Values estimated by a neural network for known or invented materials

Q: What does an ML model of a dielectric-dependent hybrid+SOC give for Ba<sub>0.5</sub>Pb<sub>0.5</sub>HfO<sub>3</sub>/SrHf<sub>0.5</sub>Sn<sub>0.5</sub>O<sub>3</sub> on a (001) BaSn<sub>0.75</sub>Ge<sub>0.25</sub>O<sub>3</sub> substrate (remark: this method failed a lab check)?
A: The hole barrier from the first layer into the second is 1.05 eV.